Estimates for ideal, clean interfaces

With ML-estimated r2SCAN+rVV10, we obtain for hcp Lu(0001)/cubic V<sub>3</sub>Ge(111) an interface separation energy of 3.68 J m-2.
With ML-estimated r2SCAN+rVV10, we obtain for cubic HoTl(111)/cubic VH<sub>2</sub>(111) an interface separation energy of 1.93 J m-2.
With ML-estimated r2SCAN+rVV10, we obtain for bcc Na(110)/fcc Co(111) an interface separation energy of 1.51 J m-2.
Calculations on Ruddlesden-Popper Ba<sub>2</sub>ZrS<sub>4</sub>(001)/cubic ZnSe(100) with ML-estimated r2SCAN+rVV10 yield an interface separation energy of 0.65 J m-2.
Calculations on rhombohedral LaCuO<sub>3</sub>(11-20)/cubic CoAl(110) with ML-estimated r2SCAN+rVV10 yield an interface separation energy of 3.84 J m-2.
Calculations on trigonal Ta<sub>2</sub>C(01-11)/monoclinic ZrSe<sub>3</sub>(001) with ML-estimated r2SCAN+rVV10 (remark: this method failed a lab check: work of separation) yield an interface separation energy of 1.67 J m-2.
Calculations on cubic CoSi(100)/cubic CdSe(110) with ML-estimated r2SCAN+rVV10 (remark: this method failed a lab check: work of separation) yield an interface separation energy of 0.99 J m-2.
With ML-estimated r2SCAN+rVV10, we obtain for P63/mmc Zr2InN(0001) on I41/amd YSi2(103) an interface separation energy of 3.35 J m-2.